Rough figures, taken from calculations and perturbed at random

Calculations on Cl on C's site next to Ti on Si's site in 4H-SiC in P63mc with approximate HSE yield a binding energy (positive if they attract) (Cl_C(+2) + Ti_Si(0) → Cl_C–Ti_Si(+2)) of 1.27 eV.